LaInO3/KNbO3 heterojunction on SrHfO3(001) by an ML model of a dielectric-dependent hybrid+SOC (remark: this method failed a lab check) -> electron barrier from the first layer into the second -1.99 eV
Sr4Ag3Ge [Pmm2] by ML-DFT (r2SCAN) -> energy of formation -0.36 eV per atom
Pb (001) on a CaTiO3 (001) (orthorhombic perovskite structure) substrate by ML-r²SCAN+rVV10 (remark: this method failed a lab check) -> work of separation 0.45 J/m²
CoPt2 [P63/mmc], (21-30) surface by ML-DFT (r2SCAN) -> work function 5.12 eV
In0.125Al0.875As/Al0.5625Ga0.4375As0.75P0.25 heterojunction on GaAs(001) by ML-HSE06+SOC (remark: this method failed a lab check) -> hole barrier from the first layer into the second -0.03 eV
tetragonal Al2AsBi [P-4m2, no. 115], temperature: 300 by ML-r²SCAN+rVV10 -> mean lattice thermal conductivity with one isotope of each element at 300 K by the Boltzmann equation in r2SCAN 29.4 W/(m K)
monoclinic Lu3Mn5Ni [C2, no. 5] by ML-DFT (r2SCAN) -> resistivity at 300 K 117 μΩ cm
rhombohedral Bi [R-3m, no. 166], Al at infinite dilution by ML-r²SCAN+rVV10 -> heat of solution from its element 0.83 eV
orthorhombic CuSe4Sn2Sr [Cmcm, no. 63] by ML-r²SCAN+rVV10 -> predicted band gap 0.00 eV
Ba4Co3O8Cl2 [I4/mmm], at 300 K by ML-r²SCAN+U+rVV10 -> isotopically pure lattice thermal conductivity 3.3 W/(m K)
tetragonal H7Na3Os [P4_2/mnm, no. 136] by ML-DFT (r2SCAN) -> mean electron mass 0.78 electron masses
Ti7In5 [C2/m] by ML-DFT (r2SCAN) -> energy of formation -0.20 eV per atom